Values estimated by a neural network (not simulated directly):

Calculations on Rh2GaP (rhodium gallium phosphide) (space group P21/c) with ML-DFT (r2SCAN) yield a predicted band gap of 0.0 eV.

With ML-DFT (r2SCAN), we obtain for intermetallic Cu3Pb (space group P63/mmc) a predicted band gap of 0.0 eV.

Calculations on SrZnNiO3 (space group Pmmn) with ML-r2SCAN+U yield a predicted band gap of 2.3 eV.

With ML-DFT (r2SCAN), we obtain for Ag7GaRu8F48 (silver gallium ruthenium fluoride) (space group P1) a predicted band gap of 0.3 eV.

With ML-DFT (r2SCAN), we obtain for Ba4Al10GaAu4 (space group P3m1) a predicted band gap of 0.0 eV.

Calculations on Nb2MnRh5 (space group P4/nmm) with ML-DFT (r2SCAN) yield a predicted band gap of 0.0 eV.

With ML-DFT (r2SCAN), we obtain for Y2AlSbO7 (space group Imma) a predicted band gap of 3.8 eV.

Calculations on intermetallic Zr2Rh3Pd3 (space group Pmmm) with ML-DFT (r2SCAN) yield a predicted band gap of 0.0 eV.

Calculations on intermetallic YRh2Ga (space group P4/mmm) with ML-DFT (r2SCAN) yield a predicted band gap of 0.0 eV.

Calculations on Pt2ScSn (space group I4/mmm) with ML-DFT (r2SCAN) yield a predicted band gap of 0.0 eV.

With ML-DFT (r2SCAN), we obtain for In2Pd3Ga5 (space group Ibam) a predicted band gap of 0.0 eV.

Calculations on intermetallic BaPt2GaSn (space group P4/nmm) with ML-DFT (r2SCAN) yield a predicted band gap of 0.0 eV.

Calculations on brown phase BaNd2CuO5 with ML-r2SCAN+U (remark: 4f levels left out) yield a predicted band gap of 2.2 eV.

With ML-DFT (r2SCAN), we obtain for TbLu3Ge9N14O3 (space group Cm) (remark: 4f levels left out) a predicted band gap of 2.6 eV.

Calculations on intermetallic Mn2W (space group R-3m) with ML-DFT (r2SCAN) yield a predicted band gap of 0.0 eV.

Calculations on intermetallic Ca2Sc4Pd3Pt3 (space group R32) with ML-DFT (r2SCAN) yield a predicted band gap of 0.0 eV.